# Surrogate-model predictions for real and hypothetical materials (not calculations)

With ML-HSE06 hybrid DFT, we obtain for Sr2LaAgTe4 (P2/m) a predicted band gap of 1.3 eV. Calculations on Ba4Ga6O13 (No. 217) with ML-HSE06 hybrid DFT yield a predicted band gap of 4.2 eV. With ML-HSE06 hybrid DFT, we obtain for Sc3ZnV12O32 (No. 8) a predicted band gap of 2.1 eV. Calculations on Ag2GeO2F2 (No. 12) with ML-HSE06 hybrid DFT yield a predicted band gap of 2.1 eV. With ML-G0W0 with spin-orbit coupling, we obtain for K2Mg7Si7AsP16 (No. 139) a predicted band gap of 1.1 eV. Calculations on Y4SbTe2Se (No. 10) with ML-HSE06 hybrid DFT yield a predicted band gap of 0.0 eV. Calculations on GdZn3N3 (No. 194) with ML-HSE06 hybrid DFT yield a predicted band gap of 1.7 eV. Calculations on C8H14N4O4S2Cd (C2/c) with ML-HSE06 hybrid DFT yield a predicted band gap of 5.0 eV. Calculations on Sr2Bi2Sb3Pd12Pb6 (C2/m) with ML-HSE06 hybrid DFT yield a predicted band gap of 0.0 eV. Calculations on As4Te4IBr3 (No. 160) with ML-HSE06 hybrid DFT yield a predicted band gap of 1.4 eV. With ML-HSE06 hybrid DFT, we obtain for La2CuPtO6 (No. 14) a predicted band gap of 2.4 eV. With ML-GW (G0W0 from r2SCAN), we obtain for ZnSiP2 (I-42d) a predicted band gap of 2.2 eV. With ML-HSE06 hybrid DFT, we obtain for RbNaNpPaP4 (No. 10) a predicted band gap of 1.1 eV. Calculations on Cd2HgAs4Rh4 (No. 9) with ML-GW (G0W0 from HSE06) yield a predicted band gap of 0.2 eV. Calculations on SrYAgF6 (P-31c) with ML-GW (G0W0 from r2SCAN) yield a predicted band gap of 6.9 eV. Calculations on Ca3Eu2Hf20P16S24 (P1) with ML-HSE06 hybrid DFT yield a predicted band gap of 0.1 eV. With ML-GW (G0W0 from r2SCAN), we obtain for CaZnO2 (No. 152) a predicted band gap of 4.7 eV. Calculations on RbGdGe28Te6Se24 (No. 6) with ML-HSE06 hybrid DFT yield a predicted band gap of 1.1 eV. With ML-GW (G0W0 from r2SCAN), we obtain for K3InSi2O7 (No. 194) a predicted band gap of 6.3 eV. Calculations on CaZnCdAs2 (P3m1) with ML-HSE06 hybrid DFT yield a predicted band gap of 1.0 eV. With ML-HSE06 hybrid DFT, we obtain for K2SeO3 (P-1) a predicted band gap of 5.6 eV. Calculations on Na2KVF8 (No. 12) with ML-HSE06 hybrid DFT yield a predicted band gap of 3.7 eV. With ML-HSE06 hybrid DFT, we obtain for ZnZrS3 (Cm) a predicted band gap of 1.8 eV. Calculations on Ba2Ca2Bi3 (No. 12) with ML-HSE06 hybrid DFT yield a predicted band gap of 0.9 eV.